BeGa2S4 (P-1) by ML-DFT (r2SCAN) => r2SCAN high-frequency relative permittivity 5.46
Mg3Mo2N6 (C2/m) by ML-DFT (r2SCAN) => r2SCAN high-frequency relative permittivity 6.81
Cs2Rb3Ga5Cl20 (Pnma) by ML-hybrid DFT (HSE06) => optical permittivity ε_opt 2.52
K2Ba3Na3Sr2P5 (P4/nmm) by ML-hybrid DFT (HSE06) => optical permittivity ε_opt 6.25
BaSi6As4Se7 (Pm) by ML-DFT (r2SCAN) => r2SCAN high-frequency relative permittivity 7.15
CdSi4N2H4Cl2 (C2/m) by ML-r2SCAN and r2SCAN+rVV10 => optical permittivity ε_opt 3.93
YSbSe4 (Pnma) by ML-r2SCAN and r2SCAN+rVV10 => optical permittivity ε_opt 9.1
Be3Ta2N4 (P63/mmc) by ML-DFT (r2SCAN) => optical permittivity ε_opt 9.8